Machine-learning estimates, not calculations

crystal	space group	case	method	remark	result
monoclinic HfO2	#14	complex formed by substitutional Re on the Hf site and substitutional Mn on the Hf site	ML-predicted HSE06 hybrid DFT	shallow levels aren't counted	transition level above valence band (-2/-3) 5.07 eV
beta-Ga2O3	-	complex formed by substitutional C on the O site and substitutional B on the Ga site	surrogate HSE06 hybrid DFT	shallow levels aren't counted	transition level above valence band (+5/+4) 0.6 eV
monoclinic ZrO2	-	complex formed by substitutional Te on the O site and substitutional Re on the Zr site	ML-predicted HSE06 hybrid DFT	shallow levels aren't counted	transition level above valence band (+1/0) 3.61 eV
θ-Al2O3	-	complex formed by Cu at an interstitial site and an Al antisite on the O site	surrogate HSE06 hybrid DFT	shallow levels aren't counted	transition level above valence band (0/-2) 6.22 eV